Fr2KScH6 (space group Fm-3m)
functional: ML-r²SCAN
electron effective mass m*: 0.78 m0

ordered Rb1.5Na0.5NpSe1.5S1.5 (space group P213, cubic)
functional: ML-r²SCAN+rVV10
electron effective mass m*: 13.0 m0

K3TaTeSe3 (space group Fmm2, orthorhombic)
functional: ML-r²SCAN+rVV10
electron effective mass m*: 1.22 m0

SrCd2As2 (space group P-3m1)
functional: ML-r²SCAN+rVV10
electron effective mass m*: 0.083 m0